Surrogate-model predictions for known or invented materials

- Hg2TlTe3I (Cm), temperature: 300: ML-r2SCAN+rVV10 direction-averaged phonon thermal conductivity of the isotopically pure crystal at 300 K from the Boltzmann transport equation with r2SCAN 0.37 W/m-K